Approximate values from a learned model for possibly hypothetical materials (not first-principles results):

PtY6P2Po3 (C2/m, monoclinic) by ML-r2SCAN => interband contribution to ε2 at 0.75 eV 21.7
PtNiIn2ErC (P1, triclinic) by ML-r2SCAN => interband contribution to ε2 at 0.75 eV 37.1